## Ba2HfH11Rh2 (space group C2/m, No. 12)
ML-HSE results
predicted energy band gap: 0.0 eV

## AlRb2H5 (space group Pnma, No. 62)
ML-HSE results
predicted energy band gap: 4.3 eV

## CaMg(PO4)F (space group C2/c)
ML-HSE results
predicted energy band gap: 7.7 eV

## ScCrIn2Se6 (space group P2_1/c, No. 14)
ML-HSE results
predicted energy band gap: 1.5 eV

## CsPO3 (space group P-42_1c, No. 114)
ML-HSE results
predicted energy band gap: 6.8 eV

## WLi3NaO5 (space group Cc, No. 9)
ML-HSE results
predicted energy band gap: 5.2 eV

## GaTa3Sm9Na3O24 (space group C2/m, No. 12)
ML-HSE results
remark: 4f levels left out
predicted energy band gap: 5.0 eV

## Ag2TaNbO6 (space group P21212)
ML-HSE results
predicted energy band gap: 3.2 eV

## Ge2Te3Se (space group Pmn2_1, No. 31)
ML-HSE results
predicted energy band gap: 0.0 eV

## InCoTaLi (space group F-43m, No. 216)
ML-HSE results
predicted energy band gap: 1.4 eV

## V6ScSb3O24 (space group R3, No. 146)
ML-HSE results
predicted energy band gap: 4.1 eV

## Mo7ZrS16 (space group R3m, No. 160)
ML-HSE06+D3 results
predicted energy band gap: 0.5 eV

## OsAs4 (space group C2/c, No. 15)
ML-HSE results
predicted energy band gap: 0.8 eV

## Sn2Mg2Y2Ca4Te11 (space group Cc, No. 9)
an ML model of an optimally tuned hybrid with spin-orbit coupling results
predicted energy band gap: 1.5 eV

## Sc4CdBaO8 (space group Imm2, No. 44)
ML-HSE results
predicted energy band gap: 4.8 eV

## FeCoCu2O4 (space group P-43m, No. 215)
ML-HSE results
predicted energy band gap: 1.9 eV

## CdMgSr2S4 (space group P-4, No. 81)
ML-G0W0 with spin-orbit coupling results
predicted energy band gap: 3.9 eV

## Ta3O6P (space group Cc, No. 9)
ML-HSE results
predicted energy band gap: 1.2 eV

## GdAcCIBr (space group P2_1, No. 4)
ML-HSE results
predicted energy band gap: 1.0 eV

## MnSrOSe (space group Pnma, No. 62)
ML-HSE results
predicted energy band gap: 3.3 eV

## TlY3O6 (space group Cmc2_1, No. 36)
ML-DD-r2SCANH with spin-orbit coupling results
predicted energy band gap: 3.7 eV

## CaIrF6 (space group R-3)
ML-HSE results
predicted energy band gap: 2.1 eV

## V2NiTe2O10 (space group P-1, No. 2)
ML-HSE results
predicted energy band gap: 3.1 eV

## CaSrCs2Sb2 (space group Cmm2, No. 35)
ML-HSE06+D3 results
predicted energy band gap: 2.0 eV

## Si3Ge3Te8Au2 (space group P4mm, No. 99)
ML-HSE results
predicted energy band gap: 0.1 eV

## Ni3AlN (space group R-3m)
ML-HSE results
predicted energy band gap: 0.0 eV

## Sn6Mn4Hf (space group Fmm2, No. 42)
ML-HSE results
predicted energy band gap: 0.0 eV

## Rb3CrCl7 (space group P4/mbm)
ML-HSE results
predicted energy band gap: 0.6 eV

## CdInPSe (space group R3m)
ML-DD-r2SCANH with spin-orbit coupling results
predicted energy band gap: 1.5 eV

## AlSiAs (space group R3m, No. 160)
ML-HSE06+D3 results
predicted energy band gap: 1.6 eV

## CaKO (space group Pnma, No. 62)
ML-HSE results
predicted energy band gap: 0.0 eV

## V4BiEu3O16 (space group C222, No. 21)
ML-HSE results
predicted energy band gap: 2.9 eV